Q: What does ML-r2SCAN with HSE06 band edges give for an yttrium dopant on a gallium site in Ga2ScN3 (Imm2) (remark: further charges may be stable)?
A: The transition level above valence band (0/-1) is 3.70 eV.